Calculated results with some random noise added

yttrium oxide fluoride (No. 166), Mo diffusing interstitially, rhombohedral, doubly positive by approximate r2SCAN (remark: In r2SCAN the search met a form with two or more host atoms on other elements' sites, 3.9 eV under the path's top; The program warned of excitonic_instability at the lowest form or on the highest hop, so an electronic state may not be the lowest) → migration barrier within the (0 0 1) plane 4.77 eV
2H-tungsten(IV) selenide, Hᵢ-P_Se complex by approximate HSE06 → association energy (positive = bound) for Fermi level at the valence band maximum 1.17 eV
4H-carborundum, Si_C-Sc_Si complex by approximate HSE06 → association energy (positive = bound) for Sc_Si¹⁻ + Si_C⁰ → (Sc_Si–Si_C)¹⁻ -0.03 eV
monoclinic zirconium(IV) oxide (No. 14), Si_Zr-Sc_Zr complex by approximate HSE06 (remark: the host may rearrange around Sc_Zr–Si_Zr(+1)) → ε(1+/0) − Ev 0.19 eV
bixbyite In2O3 (Ia-3), Zr on In's site next to a vacancy of O by approximate HSE06 → ε(3+/2+) − Ev 2.31 eV
α-aluminum(III) oxide, Hf_Al-C_Al complex by approximate HSE06 (remark: C_Al–Hf_Al(-3) has rearranged away from the named sites; the host may rearrange around C_Al–Hf_Al(-3); the host may rearrange around C_Al(-3)) → association energy (positive = bound) for C_Al³⁻ + Hf_Al⁰ → (C_Al–Hf_Al)³⁻ 2.79 eV
beta-gallium sesquioxide, Ti_Ga-S_O complex by approximate HSE06 → ε(1+/0) − Ev 3.49 eV
germanium, Si_Ge-S_Ge complex by approximate HSE06 → association energy (positive = bound) for neutral pair from neutral constituents 0.33 eV
ordered Hf₀.₅Zr₀.₅O₂ (No. 7), La_Hf-F_O complex, alloy in an ordered configuration by approximate HSE06 (remark: the host may rearrange around F_O–La_Hf(+2); the host may rearrange around La_Hf(+2)) → association energy (positive = bound) for Fermi level at the host's own trapped hole's level -0.3 eV
monoclinic hafnium(IV) oxide (No. 14), Zr_Hf-Ti_Hf complex by approximate HSE06 → association energy (positive = bound) for Fermi level in the middle of the gap -0.44 eV
α-quartz silicon(IV) oxide (No. 154), Oᵢ-Oᵢ complex by approximate HSE06 → ε(0/1-) − Ev 4.39 eV
zinc-blende GaAs (F-43m), C on As's site next to Ga on As's site by approximate HSE06 → association energy (positive = bound) for C_As¹⁻ + Ga_As⁰ → (C_As–Ga_As)¹⁻ 0.26 eV